Surrogate-model predictions

1. monoclinic HfO2, first-neighbour pair formed by As on the O sublattice and a single O atom replacing Hf: ML-predicted HSE06 binding energy, neutral complex from neutral partners 3.07 eV